ML estimates for possibly hypothetical materials (not first-principles results):

Task: estimate the ML model of a learned potential result for amorphous Ta45Si35La20 oxynitride with 28% N.
Answer: density 6.01 g/cm³